Estimates for ideal, clean interfaces

compound & method & remark & work of separation [J/m²] \\
\hline
hexagonal TaS$_2$ (0001) grown on rhombohedral Bi (0001) & estimated r2SCAN+rVV10 & - & 0.54 \\
orthorhombic BaSiN$_2$ (010) grown on fluorite-type HgF$_2$ (110) & estimated r2SCAN+rVV10 & - & 1.31 \\
bcc V (110) grown on cubic Co$_2$MnSi (110) & estimated r2SCAN+rVV10 & - & 5.29 \\
hexagonal Zr (0001) grown on hexagonal AlN (0001)A & estimated r2SCAN+rVV10 & this method failed a lab check: work of separation & 3.48 \\
hexagonal WN (10$\bar{1}$0) grown on cubic KTaO$_3$ (100) & estimated r2SCAN+rVV10 & this method failed a lab check: work of separation & 0.67 \\
Al (001)–α-cristobalite-structured SiO$_2$ (001) interface & estimated r2SCAN+rVV10 & this method failed a lab check: a work of adhesion's change between two substrates & 1.81 \\
orthorhombic Ru$_5$Si$_3$ (110) grown on tetragonal Cu$_2$S (100) & estimated r2SCAN+rVV10 & this method failed a lab check: work of separation & 2.27 \\
bcc Na (110) grown on grossite CaAl$_4$O$_7$ (100) & estimated r2SCAN+rVV10 & this method failed a lab check: work of separation & 0.71 \\
P63/mmc TaS2(0001) on P63/mmc InGaO3(0001) & estimated r2SCAN+rVV10 & this method failed a lab check: work of separation & 0.27 \\
rhombohedral Ti$_5$Al$_2$C$_3$ (0001) grown on orthorhombic ScGe (001) & estimated r2SCAN+rVV10 & - & 3.02 \\
Ca (111)–YAlO$_3$ (010) interface & estimated r2SCAN+rVV10 & this method failed a lab check: a work of adhesion's change between two substrates & 2.72 \\
orthorhombic PbZrO$_3$ (100) grown on half-Heusler NdPdBi (110) & estimated r2SCAN+rVV10 & - & 1.22 \\